Estimated by a model fitted to DFT

[ML-predicted HSE06] ferroelectric orthorhombic hafnium oxide, S(O)-Ba(Hf) complex: binding energy of the complex (Ba(Hf)[-2] + S(O)[+2] ⇌ (Ba(Hf)-S(O))[0], positive if bound) = 1.74 eV
[surrogate HSE06] alpha-alumina [#167], Co(i)-Zn(Al) complex: binding energy of the complex (neutral defects, positive if bound) = 6.45 eV